Output of a DFT surrogate for known or invented materials:

ML-r2SCAN run on hexagonal Ga₂InAu₂ in P6₃/mmc, No. 194 finished: vibrational Helmholtz free energy at 100 K = 12.2 meV atom⁻¹
ML-HSE06 run on InGa3O6 in P-1, Cu on O's site (remark: further charges may be stable) finished: (+/0) defect level below the bottom of the conduction band = 0.90 eV
ML-r2SCAN+U run on monoclinic Zn₃MnO₈B₂ in C2/m, No. 12, (1 1 1) face finished: E − E_VBM of occupied surface states = 0.361 eV
ML-r2SCAN run on orthorhombic Sr₂SeAgAl₄ in Amm2, No. 38 finished: ratio of absorption cross-section to particle volume for a small sphere suspended in water at wavelengths of 700 to 1350 nm = 7.28 μm²/μm³
ML-r2SCAN run on Y2Rh3Al in Cmmm finished: cohesive energy with SOC = 5.53 eV atom⁻¹
ML-r2SCAN run on tetragonal Al₃HfSi in P4/nmm, No. 129 finished: interband ε_2 at 5 eV = 10.6
ML-r2SCAN run on rhombohedral BaCs₄B₂Te₂H₄O₁₄ in R3c, No. 161 finished: estimated hydrostatic deformation potential of the lowest direct gap (dE/d ln V) = -2.07 eV
ML-r2SCAN run on Zn2BeSe3 in Imm2 finished: mean vibrational frequency = 206 cm^-1
ML-r2SCAN run on SrZn6 in Pm-3m finished: real part of the dielectric function at 633 nm = -9.9
ML-r2SCAN run on ZrTa3Mo4 in P4/mmm finished: cohesive energy with SOC = 6.48 eV atom⁻¹
ML-r2SCAN run on orthorhombic Ru₃Co₁₇GaAl₁₅Zr₄ in Pmmm, No. 47 finished: mass per unit volume = 6.92 g/cm^3
ML-r2SCAN run on orthorhombic TmCsGeO₄ in Pnma, No. 62 finished: lattice contribution to the static dielectric constant = 6.9